Surrogate-model predictions

wurtzite gallium nitride in P6₃mc, No. 186, defect pair of a vanadium interstitial defect and a Be interstitial defect | ML-hybrid DFT (HSE06) (remark: shallow levels aren't counted) | (2+/+) defect level above the top of the valence band: 2.75 eV